Approximate values from a learned model for possibly hypothetical materials (not simulated directly)

[ML-r2SCAN+rVV10 with HSE06 band edges] Ta(110) coating on TeO₂(100): electron barrier = 1.8 eV
[ML-r2SCAN+rVV10 with HSE06 band edges] Ir(001) coating on BaF₂(110): electron barrier = 4.3 eV
[ML-r2SCAN+rVV10 with HSE06 band edges] Cu(001) on MgO(001) (rock salt structure): electron barrier = 3.5 eV
[ML-r2SCAN+rVV10 with HSE06 band edges] Os(0001) on LiTaO3(11−20) (lithium niobate structure): electron barrier = 1.8 eV
[ML-r2SCAN+rVV10 with HSE06 band edges] Rh(111) coating on Ta₃N₅(110): electron barrier = 0.7 eV
[ML-r2SCAN+rVV10 with HSE06 band edges] Au(001) coating on CaF₂(111): electron barrier = 4.6 eV
[ML-r2SCAN+rVV10 with HSE06 band edges] Sr(001) on Si3N4(10−10) (α-silicon nitride structure): electron barrier = 3.3 eV
[ML-r2SCAN+rVV10 with HSE06 band edges] Rh(001) coating on MgF₂(100): electron barrier = 3.2 eV
[ML-r2SCAN+rVV10 with HSE06 band edges] Pb(001) coating on BaSO₄(001): electron barrier = 4.0 eV
[ML-r2SCAN+rVV10 with HSE06 band edges] Pt(111) coating on NaTaO₃(010): electron barrier = 1.3 eV
[ML-r2SCAN+rVV10 with HSE06 band edges] Al₃Sc(111) coating on CaWO₄(001): electron barrier = 0.9 eV
[ML-r2SCAN+rVV10 with HSE06 band edges] Cr(110) coating on quartz-structured GeO₂(0001): electron barrier = 0.9 eV